Task: estimate the ML-r2SCAN+rVV10 result for the Zr2Se(010)/SnS2(0001) interface.
Answer: smallest cross-interface atomic separation 2.42 Å